Surrogate-model predictions

ML-predicted r²SCAN+rVV10 predicts that NiAs(10-11) grown on Ti3Al(10-10) has a work of separation W_sep of 3.97 J m⁻². ML-predicted r²SCAN+rVV10 predicts that Fm-3m Cu(100) on I4/mmm Li2CN2(101) (remark: this method failed a lab check: work of separation) has a work of separation W_sep of 0.59 J m⁻². ML-predicted r²SCAN+rVV10 predicts that TiNiSn(100) grown on CuCrO2(1-102) has a work of separation W_sep of 1.47 J m⁻². ML-predicted r²SCAN+rVV10 gives NiGe(001) grown on Ni3Si(100) a work of separation W_sep of 3.92 J m⁻².